Approximate values: calculated results with some random noise added.

The approximate DFT-r2SCAN functional places the (+/0) thermodynamic transition level above the valence band edge for a vacancy on the O sublattice complexed with substitutional Al on the Hf site in ferroelectric orthorhombic HfO2 at 3.29 eV.
Q: What is the approximate DFT-r2SCAN (+/0) thermodynamic transition level above the valence band edge for substitutional W on the Hf site complexed with substitutional Si on the Hf site in ordered Hf0.5Zr0.5O2 (Pc, #7, ordered mixed crystal)? A: about 2.44 eV.
For Li on Zn's site next to interstitial F in InGaZnO4 (P2/m, an ordered alloy) (remark: Li_Zn–F_i(0) can rearrange into a lower defect; Li_Zn–F_i can rearrange into a lower defect), the (0/-) thermodynamic transition level above the valence band edge at the approximate PBE0 level of theory is about 1.1 eV.
Q: What is the approximate DFT-HSE06 (+/0) thermodynamic transition level above the valence band edge for substitutional Zr on the Ga site complexed with substitutional Fe on the Ga site in monoclinic Ga2O3? A: 3.13 eV.
Density functional theory with approximate DFT-r2SCAN puts the (0/-) thermodynamic transition level above the valence band edge for substitutional Zr on the Hf site complexed with substitutional F on the O site in monoclinic HfO2 at about 4.59 eV.
Next is Al on Ga's site next to C on O's site in beta-Ga2O3 (C2/m) (remark: Al_Ga–C_O(+4) has rearranged away from the named sites; Al_Ga–C_O(+2) has rearranged away from the named sites; the host may rearrange around Al_Ga–C_O(+2)), where approximate DFT-r2SCAN puts the (4+/2+) thermodynamic transition level above the valence band edge at about 1.2 eV.
Entry for Mg on B's site next to a vacancy of B in h-BN (P63/mmc) (remark: Mg_B–v_B(-3) may not be converged; Mg_B–v_B(-4) may not be converged; Mg_B–v_B can rearrange into a lower defect): approximate DFT-r2SCAN (3-/4-) thermodynamic transition level above the valence band edge = about 4.7 eV.
What does approximate DFT-HSE06 give for the (-/2-) thermodynamic transition level above the valence band edge of substitutional Mg on the Si site complexed with substitutional Ga on the Si site in alpha-quartz SiO2? 3.6 eV.
We consider interstitial O in α-quartz SiO2 (P3221), for which the approximate DFT-HSE06 (-/2-) thermodynamic transition level above the valence band edge is 4.55 eV.
Based on approximate DFT-HSE06, the (3+/+) thermodynamic transition level above the valence band edge for substitutional C on the O site in monoclinic HfO2 (P21/c, #14) is estimated at about 2.49 eV.
